ML-HSE06 with spin–orbit coupling predicts that the interface of Ga0.5In0.5As with Cd0.8125Hg0.1875S, pseudomorphic on GaAs(110) (remark: this method failed a lab check) has a valence band offset (In0.5Ga0.5As relative to Hg0.1875Cd0.8125S) of 1.28 eV.
ML-HSE06 with spin–orbit coupling gives the interface of GaAs with Al0.875Ga0.125As0.4375Sb0.5625, pseudomorphic on In0.375Al0.625As(001) (remark: this method failed a lab check) a valence band offset (GaAs relative to Al0.875Ga0.125As0.4375Sb0.5625) of -0.02 eV.
ML-HSE06 with spin–orbit coupling predicts that the interface of Ga0.9375Al0.0625Sb with AlSb0.875As0.125, pseudomorphic on GaSb(110) (remark: this method failed a lab check) has a valence band offset (Al0.0625Ga0.9375Sb relative to AlAs0.125Sb0.875) of 0.49 eV.
ML-HSE06 with spin–orbit coupling gives In0.125Al0.0625Ga0.8125As0.75Sb0.25/Al0.5Ga0.5As on InP(001) (remark: this method failed a lab check) a valence band offset (In0.125Al0.0625Ga0.8125As0.75Sb0.25 relative to Al0.5Ga0.5As) of 0.35 eV.
ML-HSE06 with spin–orbit coupling gives the interface of Ga0.25In0.75As with Ga0.625Al0.375As, pseudomorphic on GaAs(001) (remark: this method failed a lab check) a valence band offset (In0.75Ga0.25As relative to Al0.375Ga0.625As) of 0.47 eV.
ML-HSE06 with spin–orbit coupling predicts that the interface of Al0.8125In0.1875N with Al0.9375In0.0625N, pseudomorphic on GaN(0001) (remark: this method failed a lab check) has a valence band offset (In0.1875Al0.8125N relative to In0.0625Al0.9375N) of 0.20 eV.
ML-HSE06 with spin–orbit coupling gives In0.25Al0.0625Ga0.6875Sb/In0.6875Al0.3125As on In0.625Al0.375As(001) (remark: this method failed a lab check) a valence band offset (In0.25Al0.0625Ga0.6875Sb relative to In0.6875Al0.3125As) of 1.03 eV.
ML-HSE06 with spin–orbit coupling gives the interface of Ga0.5Al0.5As with Ga0.4375Al0.5625As, pseudomorphic on GaP0.625Sb0.375(001) (remark: this method failed a lab check) a valence band offset (Al0.5Ga0.5As relative to Al0.5625Ga0.4375As) of 0.04 eV.
ML-HSE06 with spin–orbit coupling predicts that CdSe0.3125Te0.6875/InAs on CdTe(001) (remark: this method failed a lab check) has a valence band offset (CdSe0.3125Te0.6875 relative to InAs) of -0.41 eV.
ML-HSE06 with spin–orbit coupling gives Si0.375Ge0.625/Si on Si0.03125Ge0.96875(001) (remark: this method failed a lab check) a valence band offset (Si0.375Ge0.625 relative to Si) of 0.30 eV.
ML-HSE06 with spin–orbit coupling predicts that In0.25Al0.3125Ga0.4375N/Al0.125Ga0.875N on AlN(0001) (remark: this method failed a lab check) has a valence band offset (In0.25Al0.3125Ga0.4375N relative to Al0.125Ga0.875N) of 0.20 eV.
ML-HSE06 with spin–orbit coupling gives AlAs/In0.3125Al0.6875As0.75Sb0.25 on GaSb(110) (remark: this method failed a lab check) a valence band offset (AlAs relative to In0.3125Al0.6875As0.75Sb0.25) of -0.28 eV.